Predictions of a model fitted to DFT.

When the junction between SiGe (Ge fraction 0.5) and SiGe (Ge fraction 0.125), (110) orientation, at the in-plane lattice constant of Si is calculated with ML-HSE06 with spin–orbit coupling (remark: this method failed a lab check), the conduction-band offset (Si0.875Ge0.125 minus Si0.5Ge0.5) is -0.08 eV.